ML-r²SCAN+rVV10 predicts that the Pt3Sn(111)/monolayer phosphorene contact has a work per unit area to rigidly separate the interface of 2.09 J m-2. ML-r²SCAN+rVV10 predicts that monolayer SnO on graphite has a work per unit area to rigidly separate the interface of 0.22 J m-2. ML-r²SCAN+rVV10 predicts that the TaN(110)/monolayer antimonene contact has a work per unit area to rigidly separate the interface of 2.48 J m-2. ML-r²SCAN+rVV10 predicts that monolayer α-In2Se3 (octahedral In down) on IrTe2 has a work per unit area to rigidly separate the interface of 0.33 J m-2. ML-r²SCAN+rVV10 predicts that monolayer HfS2 on Rh(111) has a work per unit area to rigidly separate the interface of 1.64 J m-2. ML-r²SCAN+rVV10 predicts that monolayer MoTe2 on TiS2 has a work per unit area to rigidly separate the interface of 0.32 J m-2. ML-r²SCAN+rVV10 gives the HfN(100)/monolayer MoSSe (S side down) contact a work per unit area to rigidly separate the interface of 1.66 J m-2. ML-r²SCAN+rVV10 gives the Ir(100)/monolayer GaS contact a work per unit area to rigidly separate the interface of 1.44 J m-2. ML-r²SCAN+rVV10 gives monolayer BiOBr on HfTe2 a work per unit area to rigidly separate the interface of 0.20 J m-2. ML-r²SCAN+rVV10 gives monolayer Bi2Te3 on NiTe2 a work per unit area to rigidly separate the interface of 0.29 J m-2. ML-r²SCAN+rVV10 gives the VTe2/monolayer ZrNCl contact a work per unit area to rigidly separate the interface of 0.24 J m-2. ML-r²SCAN+rVV10 gives monolayer PdS2 on CoSi2(110) a work per unit area to rigidly separate the interface of 1.70 J m-2. ML-r²SCAN+rVV10 gives the Pt(111)/monolayer GeS contact a work per unit area to rigidly separate the interface of 2.30 J m-2. ML-r²SCAN+rVV10 predicts that the Ru(11-20)/monolayer Bi2Te3 contact has a work per unit area to rigidly separate the interface of 4.07 J m-2. ML-r²SCAN+rVV10 gives the Ag(111)/monolayer PtS2 contact a work per unit area to rigidly separate the interface of 0.89 J m-2. ML-r²SCAN+rVV10 gives the Zn(10-10)/monolayer MoS2 contact a work per unit area to rigidly separate the interface of 0.43 J m-2.